Machine-learning estimates, not calculations

bulk 2H-MoS2, Si at a site normally held by Mo as a nearest neighbour of a single N atom replacing S | estimated HSE06 | charge-conserving binding energy for N_S(-1) + Si_Mo(-2) → N_S–Si_Mo(-3) -0.83 eV
α-quartz GeO2, Cl at an O site paired with Y in place of one Ge atom | surrogate HSE06 (remark: shallow levels aren't counted) | +1/0 ionization level above the VBM 1.37 eV